We note that monoclinic Ta₂GeO₇ [C2/m, no. 12] has an ML-estimated elastic modulus of 150 GPa.
The room-temperature ML-estimated Young's modulus in cubic Nb₀.₃V₀.₇Te (Fm-3m, no. 225) is 95 GPa.
For hexagonal Ti₃Si₀.₇₃Ge₀.₂₇C₂ (P6₃/mmc, no. 194): ML-estimated Youngs modulus ≈ 360 GPa
Here, FeAs3 has an ML-estimated Young's modulus E of 170 GPa.